Surrogate-model predictions

With ML-r2SCAN+rVV10, we obtain for a BaMoO3(110) (Pm-3m)/Ag(110) (Fm-3m) stack a work per unit area to separate the interface into two free surfaces of 1.02 J m-2.